Formula, Space group, Functional, Electronic permittivity
Li3 Nd1 O4, "Pmn21, no. 31", ML-r2SCAN+U and HSE06, 3.21